These calculated values have been blurred a little, so none is exact

Crystal & System & Theory & Remark & Result \\
\hline
θ-Al2O3 & one Hf atom in place of a host Al atom directly beside Hf occupying one Al site & approximate HSE06 & the host may rearrange around Hf_Al–Hf_Al(-1) & charge-conserving binding energy for Hf_Al(-1) + Hf_Al(0) → Hf_Al–Hf_Al(-1) 0.69 eV \\
cubic diamond (C) & single C vacancy and one P atom in place of a host C atom on neighbouring sites & approximate HSE06 & - & binding energy of the pair in charge state -1 9.85 eV \\
bixbyite In2O3 & Sn_In-Sn_In complex & approximate HSE06 & - & binding energy (positive if they attract) (between neutral defects) -0.95 eV \\
cuprite (Cu2O) & interstitial H atom adjacent to one Na atom in place of a host Cu atom & approximate HSE06 & Na_Cu–H_i(-1) is lower with its parts further apart & energy of the 0/-1 transition below the conduction band bottom 0.47 eV \\
α-quartz SiO2 & S(O) diffusing via V(O) with charge 0 & approximate HSE06 & At the highest saddle the closed shell isn't the lowest electronic state & migration energy (along [0 0 1]) 5.28 eV \\
β-Si3N4 & nearest-neighbor pair of a vacancy on the nitrogen site and carbon substituting for nitrogen & approximate HSE06 & C_N–v_N(-4) may not be converged; at or just beyond a band edge in HSE06 & E(-3/-4) − E_VBM 6.5 eV \\
monoclinic HfO2 & Sc on the Hf site next to W substituting for Hf & approximate HSE06 & - & defect-pair binding energy for Sc_Hf(-1) + W_Hf(-1) → Sc_Hf–W_Hf(-2) 0.26 eV \\
zinc-blende AlAs & single As vacancy directly beside an extra H atom between lattice sites & approximate HSE06 & - & reaction energy gain for v_As(+1) + H_i(+1) → v_As–H_i(+2) 1.57 eV \\